Estimated by a model fitted to DFT

{"compound": "Fm-3m BaO(100) on I41/a BaWO4(112)", "method": "ML-estimated r2SCAN+rVV10", "work of separation W_sep [J/m2]": 0.6}